Crystal & Theory & Remark & Valence offset (film less substrate) [eV] \\
\hline
rhombohedral RbErO$_2$(0001) on a cubic Cu$_3$VS$_4$(100) substrate, fit 2 & ML-r2SCAN+rVV10 with HSE06 band edges & 4f levels left out & 0.51 \\
orthorhombic MoO$_3$(100) on a cubic SiGe(110) substrate & ML-r2SCAN+rVV10 with HSE06 band edges & - & -2.71 \\